Surrogate-model predictions

At the ML-DFT-HSE06 level, the Bi-Ni pair (Bi_Si–Ni_i) in 4H-silicon carbide shows a binding energy (positive if they attract) (Fermi level at the valence band's top) of -0.56 eV. At the ML-predicted DFT-HSE06 level, the Se-vacancy pair (Se_O–V_Hf) in HfO2 (hafnia) in Pca21 shows a binding energy (positive if they attract) (Fermi level at the host's own trapped hole's level) of 6.19 eV. According to ML-estimated DFT-HSE06, the Lu-Na pair (Lu_Si–Na_i) in diamond cubic silicon has a binding energy (positive if they attract) (Lu_Si(-1) + Na_i(+1) → Lu_Si–Na_i(0)) of 0.69 eV. According to estimated DFT-HSE06, the Ga-Mo pair (Ga_Zr–Mo_Zr) in monoclinic zirconium dioxide in P21/c (remark: shallow levels aren't counted) has a transition level above valence band (+3/+2) of 0.17 eV. At the ML-estimated DFT-HSE06 level, the As-Sr pair (As_O–Sr_Hf) in ordered Hf0.5Zr0.5O2 in Pc (chemically ordered alloy) shows a binding energy (positive if they attract) (As_O(+5) + Sr_Hf(0) → As_O–Sr_Hf(+5)) of 3.09 eV. According to surrogate DFT-r2SCAN, C_i migration in corundum aluminum oxide (2+ charge state) has a migration barrier of 3.08 eV. According to ML-DFT-HSE06, the Ba-Ca pair (Ba_Zn–Ca_In) in InGaZnO4 (IGZO) in P2/m (chemically ordered alloy) has a binding energy (positive if they attract) (Ba_Zn(+1) + Ca_In(-1) → Ba_Zn–Ca_In(0)) of 0.5 eV. According to ML-DFT-HSE06, the As-vacancy pair (As_N–V_N) in wurtzite aluminum nitride in P63mc (remark: shallow levels aren't counted) has a transition level above valence band (+3/+2) of 0.92 eV.